| Formula | Space group | Case | Functional | Remark | Result |
|---|---|---|---|---|---|
| CaO2 | Pnma | - | ML-r2SCAN | - | ε_∞ 3.17 |
| Ba4Nb2O9 | P63/m | vanadium incorporated on the niobium sublattice | ML-r2SCAN with HSE06 band edges | further charges may be stable | acceptor level (0/-) above E_v 3.72 eV |